Learned estimates of DFT results for possibly hypothetical materials

At the ML-r2SCAN level, the v_S^0 defect in Pd3S2 (C2/c, monoclinic) (under sulfur-rich conditions) shows a defect formation enthalpy ΔHf of 1.90 eV.
According to ML-r2SCAN+rVV10 with HSE06 band edges, an I4/mmm Gd2BiO2(001)/Pmmm KAuO2(010) stack (remark: this method failed a lab check; 4f levels left out) has a Schottky barrier Φn of 1.35 eV.